# Output of a DFT surrogate for real and hypothetical materials (not first-principles results)

Sn2KCl5 (space group I4/mcm, no. 140), neutral chlorine vacancy, Cl-rich by ML-r2SCAN+rVV10 => formation energy 3.27 eV
junction between CdSe and InAs, strained to GaSb (001) by ML-HSE06 with spin–orbit coupling (remark: this method failed a lab check) => hole barrier from the first layer into the second -0.78 eV
Ru2CrNb3 (space group P4/mmm, no. 123) by ML-DFT (r2SCAN) => estimated band gap 0.00 eV
Ir2Ca5ICl(112) surface (space group I4/mcm, no. 140) by ML-DFT (r2SCAN) => surface energy 0.50 J/m2